Estimated by a model fitted to DFT

crystal; theory; remark; W_sep [J/m²]
B2 YbIn(100) on orthorhombic K2SO4(001); surrogate r²SCAN+rVV10; this method failed a lab check: work of separation; 0.55